Machine-learning estimates, not calculations

surrogate HSE06 hybrid DFT gives the complex formed by substitutional molybdenum on the tungsten site and substitutional titanium on the tungsten site in 2H-tungsten diselenide a binding energy (positive if they attract) (Mo_W(0) + Ti_W(0) → Mo_W–Ti_W(0)) of -0.09 eV.
surrogate HSE06 hybrid DFT predicts that the complex formed by substitutional magnesium on the gallium site and substitutional molybdenum on the gallium site in beta-gallium oxide has a binding energy (positive if they attract) (Mg_Ga(-1) + Mo_Ga(0) → Mg_Ga–Mo_Ga(-1)) of 0.02 eV.
estimated HSE06 hybrid DFT predicts that the complex formed by substitutional phosphorus on the gallium site and a lithium interstitial in CuAu-I ordered In0.5Ga0.5As (P-4m2) (an ordered alloy) has a binding energy (positive if they attract) (Fermi level at the conduction band's bottom) of 0.33 eV.
ML-predicted HSE06 hybrid DFT predicts that the complex formed by substitutional bromine on the oxygen site and substitutional gallium on the zinc site in wurtzite zinc oxide has a binding energy (positive if they attract) (Br_O(+1) + Ga_Zn(+1) → Br_O–Ga_Zn(+2)) of -0.78 eV.
estimated HSE06 hybrid DFT gives the complex formed by substitutional indium on the hafnium site and substitutional lanthanum on the hafnium site in m-hafnium oxide a binding energy (positive if they attract) (In_Hf(+1) + La_Hf(0) → In_Hf–La_Hf(+1)) of 1.25 eV.
estimated HSE06 hybrid DFT gives Lu on Sn's site next to S on O's site in α-SnO (P4/nmm) a binding energy (positive if they attract) (Lu_Sn(-1) + S_O(0) + 2 h⁺ → Lu_Sn–S_O(+1)) of 0.43 eV.
ML-estimated HSE06 hybrid DFT gives Bi on Si's site next to F on Si's site in diamond cubic Si (Fd-3m) a binding energy (positive if they attract) (Bi_Si(+1) + F_Si(0) → Bi_Si–F_Si(+1)) of 1.41 eV.
ML-HSE06 hybrid DFT gives Mo(i) migration in wurtzite aluminum nitride (P63mc) (+1 charge state) a migration barrier of 2.09 eV.
ML-predicted HSE06 hybrid DFT predicts that the complex formed by substitutional calcium on the zirconium site and substitutional hafnium on the zirconium site in monoclinic zirconia has a binding energy (positive if they attract) (Fermi level at the host's own trapped hole's level) of 0.02 eV.
surrogate HSE06 hybrid DFT gives the complex formed by substitutional chlorine on the nitrogen site and substitutional lithium on the gallium site in wurtzite gallium nitride (P63mc) a binding energy (positive if they attract) (Cl_N(+2) + Li_Ga(-1) → Cl_N–Li_Ga(+1)) of 2.12 eV.
estimated HSE06 hybrid DFT predicts that the complex formed by substitutional aluminum on the silicon site and substitutional indium on the silicon site in β-silicon nitride has a binding energy (positive if they attract) (Al_Si(0) + In_Si(0) → Al_Si–In_Si(0)) of 0.37 eV.
surrogate HSE06 hybrid DFT predicts that P(i) migration in diamond-cubic germanium (Fd-3m) (neutral) has a migration barrier of 0.46 eV.
estimated r2SCAN meta-GGA predicts that Mo migration by the interstitial mechanism in Sc2O3 (Ia-3) (bixbyite, charge +2) has a migration barrier of 2.13 eV.
ML-estimated HSE06 hybrid DFT gives the complex formed by a molybdenum-site vacancy and a chromium interstitial in molybdenite (molybdenum disulfide) (P63/mmc) (remark: shallow levels aren't counted) a transition level above valence band (+1/0) of 0.03 eV.
estimated HSE06 hybrid DFT predicts that the complex formed by substitutional lutetium on the aluminum site and substitutional nitrogen on the oxygen site in rhombohedral lanthanum aluminate has a binding energy (positive if they attract) (Lu_Al(0) + N_O(-1) → Lu_Al–N_O(-1)) of -0.07 eV.
surrogate HSE06 hybrid DFT gives the complex formed by a carbon antisite on the silicon site and substitutional germanium on the silicon site in 3C-silicon carbide a binding energy (positive if they attract) (C_Si(0) + Ge_Si(0) → C_Si–Ge_Si(0)) of 0.02 eV.